Surrogate-model predictions

compound & symmetry & case & theory & migration barrier [eV] \\
\hline
3C-silicon carbide & F-43m, No. 216 & hafnium diffusing interstitially, doubly positive & ML-estimated DFT (r2SCAN) & 1.96 \\